Surrogate-model predictions

## orthorhombic YSi(111) deposited on trigonal PtTe2(0001)
surrogate r2SCAN+rVV10 results
ideal work of separation: 1.1 J/m2

## cubic ZrRh3(110) deposited on cubic Mo3Ga(110)
surrogate r2SCAN+rVV10 results
ideal work of separation: 5.6 J/m2

## cubic Ta(100) deposited on rhombohedral TeO3(11-20)
surrogate r2SCAN+rVV10 results
remark: this method failed a lab check: work of separation
ideal work of separation: 6.4 J/m2

## Y(0001) on Ta2C(01−12) (anti-CdI2 structure)
surrogate r2SCAN+rVV10 results
remark: this method has passed no lab check, and failed one on pairs that react
ideal work of separation: 3.3 J/m2